Predictions of a model fitted to DFT for real and hypothetical materials.

According to ML-DFT-r2SCAN, ordered LiBaSb<sub>0.5</sub>As<sub>0.5</sub> (P-6m2, no. 187) has a bulk modulus of 34.4 GPa.
At the ML-r²SCAN+U level, Bi<sub>2</sub>CuSe<sub>4</sub>O<sub>12</sub> (P2<sub>1</sub>/c, no. 14) shows a bulk modulus of 38.2 GPa.
According to ML-r²SCAN+rVV10, sulphur trioxide (SO<sub>3</sub>) (P31m, no. 157) has a bulk modulus of 14.2 GPa.
At the ML-DFT-r2SCAN level, Nb5SiN (Cmcm) shows a bulk modulus of 219 GPa.
At the ML-DFT-r2SCAN level, Al<sub>7</sub>Ga<sub>2</sub>Mo<sub>2</sub> (C2/m, no. 12) shows a bulk modulus of 122 GPa.
At the ML-DFT-r2SCAN level, Ru<sub>2</sub>Re<sub>3</sub>TiB<sub>9</sub> (P-62m, no. 189) shows a bulk modulus of 329 GPa.
At the ML-r²SCAN+U level, Al<sub>5</sub>BiO<sub>9</sub> (Cc, no. 9) shows a bulk modulus of 169 GPa.
According to ML-DFT-r2SCAN, Zn<sub>5</sub>Gd (Cmmm, no. 65) has a bulk modulus of 82 GPa.